Surrogate-model predictions

compound  symmetry  case  method  remark  result
cuprite (Cu2O)  -  nearest-neighbor Ca_Cu–Zn_Cu pair  estimated HSE06  shallow levels aren't counted  (+/0) level relative to the valence band maximum 1.42 eV
rutile (TiO2)  -  nearest-neighbor Ga_Ti–Si_O pair  ML-HSE06  -  binding energy Eb (energy cost of separating the pair) for Ga_Ti′ + Si_O•••••• ⇌ (Ga_Ti–Si_O)••••• 1.07 eV
rutile GeO2  P42/mnm  nearest-neighbor S_O–Sb_Ge pair  ML-estimated HSE06  -  binding energy Eb (energy cost of separating the pair) for neutral pair from neutral constituents -0.05 eV
Si-I  -  nearest-neighbor Pd_Si–Pd_Si pair  ML-estimated HSE06  -  binding energy Eb (energy cost of separating the pair) for Pd_Si′ + Pd_Si× ⇌ (Pd_Si–Pd_Si)′ 1.25 eV
rock-salt MgO  -  nearest-neighbor As_O–N_O pair  estimated HSE06  shallow levels aren't counted  (+/0) level relative to the valence band maximum 2.47 eV
monoclinic HfO2  -  complex formed by a Nb-on-Hf substitution and a vanadium interstitial defect  ML-predicted HSE06  shallow levels aren't counted  (+/0) level relative to the valence band maximum 3.88 eV
InGaZnO4  P2/m  nearest-neighbor Vac_Ga–O_i pair, ordered alloy structure  ML-HSE06  -  binding energy Eb (energy cost of separating the pair) for Fermi energy at the conduction band edge 0.31 eV
2H-WSe2  -  nearest-neighbor P_Se–Sc_W pair  surrogate HSE06  shallow levels aren't counted  (−/2−) level relative to the valence band maximum 0.86 eV
diamond (C)  -  nearest-neighbor S_C–Te_C pair  ML-predicted HSE06  shallow levels aren't counted  (2+/+) level relative to the valence band maximum 2.08 eV
ZnO  P63mc  Ti migration by the vacancy mechanism, wurtzite, on Zn's site, paired with a vacancy of Zn, charge 0  ML-estimated r2SCAN  -  migration barrier 1.45 eV
cubic CeO2  -  nearest-neighbor N_O–Cr_i pair  ML-estimated HSE06  shallow levels aren't counted  (+/0) level relative to the valence band maximum 2.87 eV
2H-MoS2  P63/mmc  Al on Mo's site next to F on S's site  ML-HSE06  -  binding energy Eb (energy cost of separating the pair) for neutral pair from neutral constituents 1.86 eV
4H-SiC  P63mc  Pd on Si's site next to interstitial Ni  estimated HSE06  -  binding energy Eb (energy cost of separating the pair) for Fermi energy at the valence band edge 0.45 eV
tetragonal SrTiO3  I4/mcm  N on O's site next to Re on Ti's site  surrogate HSE06  -  binding energy Eb (energy cost of separating the pair) for N_O••••• + Re_Ti••• ⇌ (N_O–Re_Ti)•••••••• -0.54 eV
zinc-blende SiGe  F-43m  nearest-neighbor P_Si–N_i pair, ordered alloy structure  ML-estimated HSE06  -  binding energy Eb (energy cost of separating the pair) for Fermi energy at the conduction band edge 0.71 eV
zinc-blende GaAs  F-43m  nearest-neighbor Lu_Ga–Vac_Ga pair  surrogate HSE06  -  binding energy Eb (energy cost of separating the pair) for Lu_Ga× + Vac_Ga′′ ⇌ (Lu_Ga–Vac_Ga)′′ 0.31 eV
wurtzite GaN  -  nearest-neighbor Sb_Ga–Ga_i pair  surrogate HSE06  shallow levels aren't counted  (3+/2+) level relative to the valence band maximum 2.52 eV
zinc-blende GaSb  -  nearest-neighbor Si_Ga–W_Ga pair  estimated HSE06  -  binding energy Eb (energy cost of separating the pair) for Si_Ga• + W_Ga′ ⇌ (Si_Ga–W_Ga)× 0.26 eV
InGaAs2  P-4m2  Pt migration by the interstitial mechanism, ordered zinc-blende, charge +2  surrogate r2SCAN  -  migration barrier 0.79 eV
Au  Fm-3m  Au-vacancy-assisted migration of Au-site Cr, fcc  ML-predicted r2SCAN  -  migration barrier 0.73 eV
Si2N2O  Cmc21  nearest-neighbor Vac_Si–Cu_i pair  surrogate HSE06  -  binding energy Eb (energy cost of separating the pair) for Vac_Si′ + Cu_i• ⇌ (Vac_Si–Cu_i)× 3.86 eV
Al2O3  C2/m  Co migration by the interstitial mechanism, θ-phase, charge +3  surrogate HSE06  -  migration barrier 1.44 eV
HfZrO4  Pc  nearest-neighbor F_O–Cr_i pair, ordered alloy structure  ML-estimated HSE06  -  binding energy Eb (energy cost of separating the pair) for F_O• + Cr_i•• ⇌ (F_O–Cr_i)••• -0.25 eV
beta-Ga2O3  -  nearest-neighbor Ag_Ga–Cl_i pair  surrogate HSE06  -  binding energy Eb (energy cost of separating the pair) for Ag_Ga′′ + Cl_i× ⇌ (Ag_Ga–Cl_i)′′ 0.63 eV
2H-AlN  -  nearest-neighbor As_N–Vac_N pair  ML-predicted HSE06  shallow levels aren't counted  (3+/2+) level relative to the valence band maximum 0.92 eV
c-In2O3  -  nearest-neighbor N_O–Ni_In pair  ML-HSE06  shallow levels aren't counted  (4+/3+) level relative to the valence band maximum 0.87 eV
BAs  F-43m  diffusion of interstitial Cr, zinc-blende, 3+ charge state  ML-estimated r2SCAN  -  migration barrier 2.48 eV
alpha-SnO  P4/nmm  Sc on Sn's site next to interstitial Cu  ML-predicted HSE06  -  binding energy Eb (energy cost of separating the pair) for Fermi energy at the conduction band edge 0.55 eV
rhombohedral LaAlO3  R-3c  Mo on La's site next to N on O's site  ML-HSE06  -  binding energy Eb (energy cost of separating the pair) for Fermi energy at the valence band edge -1.01 eV
ZnTe  F-43m  Zn-vacancy-assisted migration of Zn-site Si, zinc-blende, neutral charge state  surrogate HSE06  -  migration barrier 1.84 eV
hexagonal La2O3  -  nearest-neighbor Ba_La–Sr_La pair  ML-estimated HSE06  -  binding energy Eb (energy cost of separating the pair) for neutral pair from neutral constituents 0.58 eV
zinc-blende AlAs  -  nearest-neighbor Be_Al–Mn_i pair  estimated HSE06  shallow levels aren't counted  (0/−) level relative to the valence band maximum 1.92 eV